Machine-learning estimates, not calculations

{"compound": "ZnAl2S4 (100) on K2PtCl4 (001)", "method": "ML-estimated r²SCAN+rVV10", "work of separation [J/m²]": 0.28}
{"compound": "V (100) on CaO2H2 (0001)", "method": "ML-estimated r²SCAN+rVV10", "remark": "this method failed a lab check: work of separation", "work of separation [J/m²]": 2.89}
{"compound": "HfSiO4 (100) on TbPO4 (100)", "method": "ML-estimated r²SCAN+rVV10", "work of separation [J/m²]": 2.02}
{"compound": "Cu2GeTe3 (101) on Nb3Au (111)", "method": "ML-estimated r²SCAN+rVV10", "work of separation [J/m²]": 3.2}
{"compound": "I4/mcm Ta2Ni(110) on Pm-3m YPd3(110)", "method": "ML-estimated r²SCAN+rVV10", "work of separation [J/m²]": 4.71}
{"compound": "Pt2Si (100) on VTc (100)", "method": "ML-estimated r²SCAN+rVV10", "work of separation [J/m²]": 4.3}
{"compound": "AlTaO4 (010) on LaBr3 (11-20)", "method": "ML-estimated r²SCAN+rVV10", "work of separation [J/m²]": 0.3}
{"compound": "Pm-3m RuAl(110) on Pnma SrNbO3(010)", "method": "ML-estimated r²SCAN+rVV10", "work of separation [J/m²]": 3.14}
{"compound": "InN (11-20) on BaZrO3 (100)", "method": "ML-estimated r²SCAN+rVV10", "work of separation [J/m²]": 2.17}
{"compound": "Tl(0001) on Ta2O5(100) (B-type pentoxide structure)", "method": "ML-estimated r²SCAN+rVV10", "remark": "this method failed a lab check: a work of adhesion's change between two substrates", "work of separation [J/m²]": 0.51}
{"compound": "Pmmn Ag3Sn(100) on 4H SiC(10-10)", "method": "ML-estimated r²SCAN+rVV10", "remark": "this method failed a lab check: work of separation", "work of separation [J/m²]": 2.24}
{"compound": "ScPd3 (100) on Pd7Se4 (010)", "method": "ML-estimated r²SCAN+rVV10", "work of separation [J/m²]": 3.02}
{"compound": "InP (110) on RuIn3 (101)", "method": "ML-estimated r²SCAN+rVV10", "work of separation [J/m²]": 1.62}
{"compound": "Pm-3m HfIr3(111) on Fm-3m CoSi2(110)", "method": "ML-estimated r²SCAN+rVV10", "work of separation [J/m²]": 4.67}
{"compound": "Zn(0001) on C(001) (diamond structure)", "method": "ML-estimated r²SCAN+rVV10", "remark": "this method failed its lab check", "work of separation [J/m²]": 1.61}
{"compound": "YZn (100) on LaOS (110)", "method": "ML-estimated r²SCAN+rVV10", "remark": "this method failed a lab check: work of separation", "work of separation [J/m²]": 2.97}
{"compound": "C2/m Pt3Si(10-1) on P42/mnm IrO2(100)", "method": "ML-estimated r²SCAN+rVV10", "work of separation [J/m²]": 2.59}
{"compound": "R-3m CuCrO2(1-102) on Pa-3 PtP2(100)", "method": "ML-estimated r²SCAN+rVV10", "work of separation [J/m²]": 1.28}
{"compound": "MgBe2N2 (0001) on AlSb (111)A", "method": "ML-estimated r²SCAN+rVV10", "work of separation [J/m²]": 0.6}
{"compound": "Fm-3m Ir(100) on I-42m Cu2CdSiTe4(103)", "method": "ML-estimated r²SCAN+rVV10", "remark": "this method failed a lab check: work of separation", "work of separation [J/m²]": 3.17}
{"compound": "CuPd (110)/bismite-type Bi2O3 (010) interface", "method": "ML-estimated r²SCAN+rVV10", "remark": "this method failed a lab check: a work of adhesion's change between two substrates", "work of separation [J/m²]": 0.91}
{"compound": "P63/mmc Ru(0001) on I4/mmm MoSi2(110)", "method": "ML-estimated r²SCAN+rVV10", "work of separation [J/m²]": 5.1}
{"compound": "NbSe2 (0001) on Mo2C (010)", "method": "ML-estimated r²SCAN+rVV10", "work of separation [J/m²]": 1.98}
{"compound": "Nb3B2 (100) on Zr (10-10)", "method": "ML-estimated r²SCAN+rVV10", "work of separation [J/m²]": 4.56}
{"compound": "TiW (111) [bcc (111)] on Ru5Si3 (110)", "method": "ML-estimated r²SCAN+rVV10", "work of separation [J/m²]": 5.29}
{"compound": "Fd-3m HfW2(100) on Fd-3m Bi2Ir2O7(100)", "method": "ML-estimated r²SCAN+rVV10", "work of separation [J/m²]": 5.85}
{"compound": "Fm-3m CaF2(111) on Fm-3m K2S(111)", "method": "ML-estimated r²SCAN+rVV10", "work of separation [J/m²]": 0.22}
{"compound": "TiAl (101)/B-type pentoxide-type Ta2O5 (110) interface", "method": "ML-estimated r²SCAN+rVV10", "remark": "this method failed a lab check: a work of adhesion's change between two substrates", "work of separation [J/m²]": 1.65}
{"compound": "Pm-3m Ti3InN(100) on Pm-3m PdCu3(100)", "method": "ML-estimated r²SCAN+rVV10", "work of separation [J/m²]": 3.51}
{"compound": "I4/m Zr5Te4(100) on I-43d Bi4Ge3O12(110)", "method": "ML-estimated r²SCAN+rVV10", "remark": "this method failed a lab check: work of separation", "work of separation [J/m²]": 1.04}
{"compound": "LiO (10-12) on GaP (110)", "method": "ML-estimated r²SCAN+rVV10", "work of separation [J/m²]": 1.13}
{"compound": "SrHg (111) on La4Ti3O12 (0001)", "method": "ML-estimated r²SCAN+rVV10", "remark": "this method failed a lab check: work of separation", "work of separation [J/m²]": 1.63}